A fitted model's guesses for possibly hypothetical materials (not first-principles results):

With ML-DFT (r2SCAN), we obtain for AgBa2CCo [P4/mmm] a B0 of 49.1 GPa.
Calculations on BaInP3Sr2 [Cmce] with ML-r2SCAN+rVV10 yield a B0 of 46.0 GPa.